Estimated by a model fitted to DFT

Task: estimate the surrogate HSE06 result for a complex of La at a Hf site and a W_Hf substitution in polar orthorhombic HfO2 (remark: shallow levels aren't counted).
Answer: 0/-1 charge-state transition energy above the VBM 3.69 eV

Q: What does ML-estimated HSE06 give for a nearest-neighbor pair of scandium substituting for silicon and gold on the carbon site in 4H-SiC (P63mc) (remark: shallow levels aren't counted)?
A: The 0/-1 charge-state transition energy above the VBM is 1.44 eV.